These calculated values have been blurred a little, so none is exact

When interstitial magnesium diffusion in α-quartz silica (2+ charge state) is calculated with approximate DFT-r2SCAN, the migration barrier along [0 0 1] is 0.18 eV.
When interstitial silicon diffusion in tetragonal zirconia (4+ charge state) is calculated with approximate DFT-r2SCAN (remark: The lowest form's or the saddle's largest moves, in the smaller cell and then in HSE06, add up to over 0.8 Å, so HSE06's value is less sure), the 3D migration energy barrier E_m is 2.45 eV.